Task: estimate the ML model of a dielectric-dependent hybrid + SOC result for a KxNa1−xTaO3 (x = 0.5)/CaSnO3 heterostructure (substrate: Ba0.5Pb0.5TiO3(001)) (remark: this method failed a lab check).
Answer: electron barrier from the first layer into the second 0.45 eV

Q: What does ML-r2SCAN with HSE06's shift give for amorphous Hf–La–O–N (24.8 at.% Hf, 18 at.% La, 18.3 at.% O and 38.9 at.% N) (remark: a learned potential made the glass; this method failed a lab check)?
A: The estimated Tauc gap is 2.87 eV.